Surrogate-model predictions

{"compound": "Au(110) [Fm-3m]/TiAl(001) [P4/mmm] stack", "method": "surrogate r2SCAN+rVV10", "interfacial work of separation [J/m²]": 4.35}
{"compound": "P42/nmc ZrO2(001) on F-43m InP(100)", "method": "surrogate r2SCAN+rVV10", "interfacial work of separation [J/m²]": 0.63}
{"compound": "Zn(0001) on top of B2O3(01−11)", "method": "surrogate r2SCAN+rVV10", "remark": "this method failed a lab check: a work of adhesion's change between two substrates", "interfacial work of separation [J/m²]": 0.25}
{"compound": "MoSi2(001) [I4/mmm]/Nb(100) [Im-3m] stack", "method": "surrogate r2SCAN+rVV10", "interfacial work of separation [J/m²]": 5.3}
{"compound": "PdCu3(110) [Pm-3m]/Cu(100) [Fm-3m] stack", "method": "surrogate r2SCAN+rVV10", "interfacial work of separation [J/m²]": 3.53}
{"compound": "Nb3Sn(111) [Pm-3n]/Nb3Te(111) [Pm-3n] stack", "method": "surrogate r2SCAN+rVV10", "interfacial work of separation [J/m²]": 4.48}
{"compound": "Cu3Au(111) on top of Ti-terminated Ti5Si3(0001)", "method": "surrogate r2SCAN+rVV10", "remark": "this method has passed no lab check, and failed one on pairs that react", "interfacial work of separation [J/m²]": 3.72}
{"compound": "CaMg2N2(0001) [P-3m1]/LaSeF(0001) [P6_3/mmc] stack", "method": "surrogate r2SCAN+rVV10", "interfacial work of separation [J/m²]": 0.58}
{"compound": "Im-3m W(110) on Pnma Ir2Si(001)", "method": "surrogate r2SCAN+rVV10", "interfacial work of separation [J/m²]": 4.91}
{"compound": "Pm-3m BaMoO3(100) on Fm-3m TbTe(100)", "method": "surrogate r2SCAN+rVV10", "interfacial work of separation [J/m²]": 1.45}
{"compound": "CoPt(100) [P4/mmm]/SnO2(110) [P4_2/mnm] stack", "method": "surrogate r2SCAN+rVV10", "remark": "this method failed a lab check: work of separation", "interfacial work of separation [J/m²]": 1.59}
{"compound": "Pmmn TaNi3(010) on R-3c Ni3C(01-12)", "method": "surrogate r2SCAN+rVV10", "interfacial work of separation [J/m²]": 5.27}